{"formula": "silver indium diselenide (AgInSe₂)", "sg": "I4̄2d, No. 122", "case": "neutral V_Ag defect, Ag-rich chemical potentials", "xc": "ML-r2SCAN+rVV10", "defect formation enthalpy ΔHf [eV]": 0.7}
{"formula": "amorphous La58Al42 oxide", "xc": "an ML model of a learned potential", "density (d) [g cm⁻³]": 5.0}
{"formula": "a-SiO₂/a-HfO₂ interface with Ta–Mg oxide interlayer (cation ratio 75:25)", "xc": "ML-r2SCAN", "remark": "a learned potential made the glass; this method failed a lab check; the HfO2 is largely crystalline", "Vt shift [V]": -0.16}
{"formula": "Te2At3CNCl3", "sg": "P-1", "case": "temperature: 300", "xc": "ML-r2SCAN+rVV10", "isotopically pure average lattice thermal conductivity at 300 K (r2SCAN, BTE) [W m-1 K-1]": 0.7}
{"formula": "SrI₂ homobilayer (parent space group 164)", "xc": "ML-r2SCAN+rVV10", "remark": "this method failed a lab check", "work of separation [J/m2]": 0.18}
{"formula": "Sc5Si3 on AlN(0001)", "xc": "ML-r2SCAN", "γ_int [J/m2]": 1.6}
{"formula": "Au(111) grown on BaSiO₃(001)", "xc": "ML-r2SCAN+rVV10", "remark": "this method failed a lab check", "work of separation [J/m2]": 0.6}
{"formula": "CaY/amorphous HfO₂, with 2 interfacial O atoms per nm²", "xc": "ML-r2SCAN", "remark": "a learned potential made the glass; this method failed a lab check", "effective work function [eV]": 3.3}